Estimates, from a fitted model

Quick answer: CaSi0.05Ge0.95O3 has a room-temperature ML-estimated highest phonon frequency of 760 wavenumbers.

Sample: Mg3W3NiO10. Known ML-estimated maximum zone-centre phonon frequency: 776 cm-1.

The ML-estimated highest zone-center phonon frequency of Sr0.52Ca0.48TiO3 (room temperature) is 770 cm-1.

Students should remember that BaNaNdSi3O9 has an ML-estimated highest phonon frequency of 33 THz.